Calculated results with some random noise added

compound  space group  case  theory  remark  result
wurtzite GaN  P63mc  As_N-Fe_Ga pair  approximate HSE06  -  0/-1 charge-state transition energy above the VBM 2.25 eV
InGaAs2  P-4m2  Br in interstitial configuration, q = -1, ordered zinc-blende  approximate HSE06  -  hopping barrier for long-range diffusion (within the (0 0 1) plane) 0.75 eV
diamond-cubic Si  -  interstitial vanadium diffusion, neutral, unpaired electrons: 1  approximate HSE06  If the spin changes on the way, to 5 unpaired electrons, the barrier in r2SCAN could be as low as 1.18 eV; In HSE06 the form with 5 unpaired electrons is 0.09 eV lower, and its own barrier is 1.00 eV; If the spin changes on the way, to 3 unpaired electrons, the barrier in r2SCAN could be as low as 1.38 eV; If the spin changes on the way, to 3 unpaired electrons, the barrier in HSE06 could be as low as 1.12 eV  three-dimensional migration energy 1.28 eV
wurtzite AlN  P63mc  nearest-neighbor pair of a scandium atom occupying an aluminum site and beryllium in place of one aluminum atom  approximate HSE06  -  +1/0 level, VBM-referenced -0.06 eV
monoclinic ZrO2  P21/c  nearest-neighbor pair of a Nb_Zr substitution and La replacing a Zr atom  approximate HSE06  the host may rearrange around La_Zr–Nb_Zr(+2); the host may rearrange around La_Zr(+1)  fixed-charge binding energy (q = +2) 0.45 eV
polar orthorhombic HfO2  -  F on the O sublattice next to an empty O lattice site  approximate HSE06  -  transition level above valence band (+2/+1) 4.15 eV
HfZrO4  Pc  complex of Ti at a site normally held by Hf and substitutional N on the O site at nearest-neighbour separation, an ordered alloy  approximate HSE06  -  binding energy associated with N_O(-1) + Ti_Hf(-2) → N_O–Ti_Hf(-3) -0.58 eV
bixbyite In2O3  -  N on the O sublattice adjacent to a single H interstitial  approximate HSE06  N_O–H_i(+4) may not be converged  ε(+4/+3) above the valence band maximum 1.26 eV
hexagonal La2O3  P-3m1  Zr in place of one La atom next to a missing O atom  approximate HSE06  -  fixed-charge binding energy (q = +2) -0.45 eV
beta-Si3N4  P63/m  C substituting for Si next to Ge on the Si site  approximate HSE06  -  energy lowering upon pairing, C_Si(-1) + Ge_Si(0) → C_Si–Ge_Si(-1) 0.39 eV
alpha-Al2O3  R-3c  Hf on the Al site next to Si replacing an Al atom  approximate HSE06  -  0/-2 ionization level above the VBM 7.8 eV
wurtzite ZnO  -  extra, interstitial Li atom beside N in place of one O atom  approximate HSE06  N_O–Li_i(+4) may not be converged; the host may rearrange around N_O(+3)  reaction energy gain for N_O(+3) + Li_i(+1) → N_O–Li_i(+4) -1.09 eV
rutile SnO2  P42/mnm  complex of fluorine in place of one oxygen atom and gallium substituting for tin  approximate HSE06  -  transition level above valence band (+1/0) 0.23 eV
SiGe, ordered as zinc blende (the real alloy is random)  -  complex of phosphorus at a silicon site and a silicon vacancy  approximate HSE06  P_Si–v_Si(+1) can rearrange into a lower defect; P_Si–v_Si can rearrange into a lower defect  transition level above valence band (+1/0) -0.35 eV
4H-SiC  -  Mg on Si's site next to Sc on Si's site  approximate HSE06  -  E_B (neutral) 0.07 eV
ZnS  F-43m  migration of interstitial N, zinc-blende, charge -1  approximate HSE06  -  migration barrier (in all three dimensions) 1.71 eV
Y3Al5O12  Ia-3d  Pd migration by the interstitial mechanism, garnet, charge +2  approximate HSE06  -  long-range migration barrier (in all three dimensions) 1.03 eV
InGaZnO4  P2/m  complex of a vacancy on the In site and interstitial H, an ordered alloy  approximate HSE06  the host may rearrange around v_In–H_i(+1)  location of ε(+1/-1) above the valence band edge 1.05 eV
cubic BN  -  As_N–V_N complex in charge state +1  approximate r2SCAN  -  kinetic barrier to long-range diffusion (in all three dimensions) 7.47 eV
bixbyite Sc2O3  -  N on O's site next to Zr on Sc's site  approximate HSE06  -  transition level above valence band (0/-2) 5.32 eV
ZrSiO4  I41/amd  H_i interstitial beside a vacant silicon site  approximate HSE06  v_Si can rearrange into a lower defect  binding energy of the complex formed via v_Si(-4) + H_i(+1) → v_Si–H_i(-3) 3.52 eV
tungstenite (WS2)  P63/mmc  nearest-neighbor pair of a H_i interstitial and a V_S vacancy  approximate HSE06  -  binding energy of the pair in charge state 0 2.16 eV
rutile GeO2  -  H at an interstitial site with a single H interstitial as its nearest neighbour  approximate HSE06  -  binding energy in the neutral charge state 0.02 eV
zircon-type HfSiO4  -  V_O vacancy beside an Y_Hf substitution  approximate HSE06  -  binding energy for Y_Hf(-1) + v_O(0) → Y_Hf–v_O(-1) 0.5 eV